According to ML-r²SCAN with HSE06 band edges, the PdTe/c-BN (001) contact (remark: this method failed a lab check) has an n-SBH of 3.5 eV.
At the ML-DFT-r2SCAN level, the (10-13) surface of TaCo5SiGe8 in P63mc shows an electron work function of 4.6 eV.
At the ML-DFT-r2SCAN level, a Hf₁₂Ti₆Cu₃N₁₁(10-14) slab in R-3m shows a surface energy per unit area of 2.1 J/m^2.
According to ML-DFT-r2SCAN, K₂BaSr₃Pb₃ in P-3m1 has an estimated electronic band gap of 0.0 eV.
At the ML-DFT-HSE06 level, HoAl3Ta4O12 in Im-3 (remark: 4f levels left out) shows an estimated electronic band gap of 0.8 eV.
At the ML-r²SCAN+rVV10 level, NaLa₃Te₄ in P6₃/mmc shows a rigidity modulus of 21 GPa.
At the ML-DFT-r2SCAN level, NbMnSn₄ in P6₂22 shows a plasma energy ħω_p of 2.9 eV.
According to ML-r²SCAN+rVV10, a bismuth(III) chloride(0 0 1) slab in P2₁2₁2₁ has an ionization potential of 8.1 eV.
At the ML model of the study of adsorption in HSE06+D4 (starting from r²SCAN's structures) level, a CuYO₂(01-12) slab in R-3m shows a ΔE_ads(OH) at the HSE06-D4 level of 0.7 eV.
At the ML-r²SCAN+rVV10 level, K₂CeSb₂S₆ in C2/m shows an estimated electronic band gap of 0.7 eV.
According to an ML model of a dielectric-dependent hybrid + spin-orbit coupling, the junction between Ba₀.₅Pb₀.₅TiO₃ and Sr₀.₅Pb₀.₅Sn₀.₅Ti₀.₅O₃, strained to KTaO₃ (001) (remark: this method failed a lab check) has a valence band offset E_v(Ba₀.₅Pb₀.₅TiO₃) − E_v(Sr₀.₅Pb₀.₅Sn₀.₅Ti₀.₅O₃) of 0.1 eV.
At the ML-r²SCAN+rVV10 level, Na₃BeHg₃SbS₇ in P2₁3 (remark: without LO-TO splitting) shows a highest phonon wavenumber at q = 0 (without LO–TO splitting) of 513 cm-1.
At the ML-DFT-r2SCAN level, Ti₂SiP₃ in P-4m2 shows a rigidity modulus of 95 GPa.
According to ML-r²SCAN with HSE06 band edges, the ScGa/4H-SiC (000-1) contact (remark: this method failed a lab check) has an n-SBH of 1.3 eV.
According to ML-HSE06 + spin-orbit coupling, the junction between Ge and Al₀.₁₂₅Ga₀.₈₇₅P₀.₈₁₂₅Sb₀.₁₈₇₅, strained to InP (001) (remark: this method failed a lab check) has a valence band offset E_v(Ge) − E_v(Al₀.₁₂₅Ga₀.₈₇₅P₀.₈₁₂₅Sb₀.₁₈₇₅) of 0.5 eV.
At the ML-r²SCAN+rVV10 level, Y(OH)₂Cl in P2₁/m shows an effective mass of electrons of 1.1 m_e.
According to ML-DFT-r2SCAN, ZnSn/amorphous ZrO₂ (remark: a learned potential made the glass) has an unrelaxed work of separation of 0.6 J/m^2.
At the ML-r²SCAN+rVV10 level, a-Zn₀.₅₇Si₀.₁₈Ga₀.₁₃Al₀.₁₂O₁.₃₀₅ (remark: a learned potential made the glass) shows an E_form of -2.2 eV per atom.
According to ML-r²SCAN+rVV10, a Ti₃Fe₄As₄(1 0 1) slab in Pm has an electron work function of 4.1 eV.
According to ML-DFT-r2SCAN, HNaF2 in P63 has an effective mass of electrons of 0.6 m_e.
At the ML model of a dielectric-dependent hybrid + spin-orbit coupling level, the junction between BaTiO₃ and PbSnO₃, strained to Ca₀.₅Pb₀.₅Sn₀.₅Ti₀.₅O₃ (001) (remark: this method failed a lab check) shows a conduction band offset E_c(PbSnO₃) − E_c(BaTiO₃) of 0.3 eV.
At the ML-r²SCAN with HSE06 band edges level, ScRh on H-terminated diamond(110) (remark: this method failed a lab check) shows an n-SBH of 4.6 eV.
At the ML-r²SCAN+rVV10, quasi-harmonic to first order level, Mg₁₀Mn₃Zn₂₀Rh₁₁ in R3m shows a r2SCAN-calculated average linear thermal expansivity at T = 300 K of 13 ppm/K.
At the ML-r²SCAN+rVV10 level, a-Ti₀.₅₇Pb₀.₄₃O₁.₅₇ (remark: a learned potential made the glass) shows a mass per unit volume of 6.2 g/cm3.
At the ML-DFT-r2SCAN level, a-Sn₀.₆Ti₀.₁₇Zn₀.₁₆Bi₀.₀₇O₁.₈₀₅ (remark: a learned potential made the glass) shows a static k value of 17.
According to ML-r²SCAN with HSE06 band edges, the Fe₃Si/Si (110) contact, with segregated Ir (remark: this method failed a lab check) has an n-SBH of 0.6 eV.
According to ML-r²SCAN+rVV10 with HSE06 band edges, a Li dopant on a Cd site in CdBeTe₂ in I-42d (remark: further charges may be stable) has an acceptor ionization energy (0/1-) of 0.1 eV.
According to ML-r²SCAN+rVV10, CdIn₂SeTe₃ in P2/m has a hole eff. mass of 0.6 m_e.
According to ML-DFT-r2SCAN, Tl on CdTe(110) has an interfacial energy per unit area (γ_int) of 0.2 J/m^2.
According to ML-r²SCAN+rVV10, Rb₆SbP in P-6m2 has a hole eff. mass of 2.6 m_e.
At the ML-HSE06 + spin-orbit coupling level, the junction between GaAsSb (37.5% Sb) and InGaSb (68.75% In), strained to InAs₀.₅Sb₀.₅ (001) (remark: this method failed a lab check) shows a conduction band offset E_c(In₀.₆₈₇₅Ga₀.₃₁₂₅Sb) − E_c(GaAs₀.₆₂₅Sb₀.₃₇₅) of 0.5 eV.
According to ML-r²SCAN+rVV10, C8H7BF4O2Si in P-1 has a hole eff. mass of 6 m_e.